Surrogate-model predictions

beta-Ga2O3 (C2/m), complex of I substituting for O and a H atom at an interstitial site by estimated HSE06 (remark: shallow levels aren't counted) → CBM-referenced depth of ε(+4/+3) 3.87 eV